Values estimated by a neural network for real and hypothetical materials:

La3PSe2 [C2/c] | ML-r2SCAN+rVV10 | volume 28 Å³ per atom
CuMgSbO4 [Imma] | ML-r²SCAN | Young's modulus 147 GPa